Predictions of a model fitted to DFT (not simulated directly).

Calculations on In0.4375Ga0.5625As0.375Sb0.625/In0.75Al0.25As on In0.625Al0.375As(001) with ML-HSE06 + SOC (remark: this method failed a lab check) yield a valence band offset of the first layer with respect to the second layer of 0.74 eV.
With ML-RPBE, we obtain for orthorhombic SnNiMgO4(110) (space group Imma, no. 74) a ΔE_ads(OH) at the RPBE level of 0.67 eV.
Calculations on Fischer's salt (K3CoN6O12) with ML-r2SCAN+U yield an elastic shear modulus of 14.4 GPa.
With ML-r²SCAN, we obtain for a neutral Ga vacancy in MgIn3Ga2 (space group P-1) (Ga-rich) an E_f of 0.26 eV.
Calculations on rhombohedral Ga3Tl2RbF12 (space group R-3m, no. 166) with ML-r²SCAN yield a CBM effective mass of 1.19 mₑ.
With ML-r2SCAN+rVV10, we obtain for melt-quenched amorphous Si29N28H43 (at.%, 2.353 g/cm3) (remark: a learned potential made the glass) a formation energy per atom of -0.52 eV/atom.
Calculations on melt-quenched amorphous In9Si6Te85 with ML-r²SCAN (remark: a learned potential made the glass) yield an εs of 30.5.
Calculations on the (010) surface of CsCuNpS3 (space group Cmcm) (from the bulk band edges) with ML-r²SCAN yield an E_vac − E_VBM of 2.41 eV.
Calculations on a largely disordered ReY/amorphous SiO2 gate stack with ML-r²SCAN (remark: a learned potential made the glass; this method failed a lab check) yield an effective work function of 3.13 eV.
Calculations on triclinic Ni2ZnBeTi4O12 (space group P-1, no. 2) with ML-HSE06 yield a predicted E_gap of 4.02 eV.
With ML-r²SCAN, we obtain for triclinic Cr2MgNa2O8 (space group P-1, no. 2) a hole effective mass mp* of 6.3 mₑ.
Calculations on a film of PdSb on ZnS(001) with ML-r²SCAN yield an areal energy density of the interface of 1.05 J m-2.
With ML-HSE06 + SOC, we obtain for Al0.5Ga0.5As0.25P0.75/Al0.8125Ga0.1875As0.1875P0.8125 on GaAs(001) (remark: this method failed a lab check) a conduction band offset of the second layer with respect to the first layer of -0.17 eV.
With ML-r²SCAN, we obtain for As and In on each other's sites in InAs (space group P63mc) (charge: 0) an antisite pair formation energy (nearby sites) of 2.90 eV.
With ML-r²SCAN, we obtain for La2AgSiSe (space group P63/mmc) an E_form of -1.24 eV/atom.
With ML-r2SCAN with hybrid band edges, we obtain for amorphous Si0.7Ta0.3O2.15 deposited on GaP (remark: a learned potential made the glass; this method failed a lab check) a conduction band offset of the insulator with respect to the semiconductor of 1.72 eV.
With ML-r²SCAN, we obtain for a dilute Cu solute in W (space group Im-3m) an enthalpy of solution from the pure element of 1.63 eV.
Calculations on a film of TiPt8 on ZnSe(001) with ML-r²SCAN yield an areal energy density of the interface of 0.94 J m-2.
Calculations on Pb(001) on a NaCl(001) (rock salt structure) substrate with ML-r2SCAN+rVV10 with HSE06 band edges yield a φBn of 2.87 eV.
With ML-HSE06, we obtain for the point defect S_H in monoclinic H4O5S (space group P2_1/c, no. 14) (remark: further charges may be stable) an acceptor ionization energy (0/-) of 4.40 eV.
With ML-r2SCAN+rVV10, we obtain for monoclinic CeBaSe4 (space group C2/m, no. 12) a K0 of 42.9 GPa.
With ML-r2SCAN+rVV10 with HSE06 band edges, we obtain for P4/mbm Mo3B2(201) on Fm-3m Mg2Sn(110) (remark: this method failed a lab check) a φBn of 0.00 eV.
With ML-r2SCAN+rVV10, we obtain for Cu(111) on a Ga2O3(010) (β-gallia structure) substrate (remark: this method failed a lab check) a W_sep of 1.72 J m-2.
Calculations on crystalline Zr3NiN4 on amorphous SiO2 with ML-r²SCAN (remark: a learned potential made the glass) yield a rigid work of separation of 1.16 J m-2.
Calculations on triclinic Ni2CuZn3U2O12(012) (space group P-1, no. 2) with ML-r2SCAN+U yield a surface energy σ of 1.01 J m-2.
Calculations on the point defect V_Br in tetragonal NdOBr (space group P4/nmm, no. 129) with ML-HSE06 (remark: further charges may be stable; 4f levels left out) yield a (+/0) CTL above the VBM of 4.37 eV.
With ML-r²SCAN, we obtain for a neutral S vacancy in RbIn5Te4S4 (space group Ima2) (S-rich) an E_f of 1.64 eV.
Calculations on VSe3Br (space group P63) with ML-r2SCAN+rVV10 yield a predicted E_gap of 0.91 eV.
With ML-r2SCAN+rVV10, we obtain for body-centered tetragonal Pa(101) on cubic AlAs(110) (remark: this method failed a lab check) a W_sep of 2.10 J m-2.
Calculations on rhombohedral InSiTe (space group R-3m, no. 166) with ML-GW (G0W0@HSE06) yield a predicted E_gap of 1.22 eV.
With ML-r²SCAN, we obtain for Hf4CuSi4 on 3C-SiC(110) an areal energy density of the interface of 2.17 J m-2.
With ML-r2SCAN+rVV10, we obtain for melt-quenched amorphous Ga7Ge15Si17Te61 (remark: a learned potential made the glass) a density (d) of 4.84 g/cm³.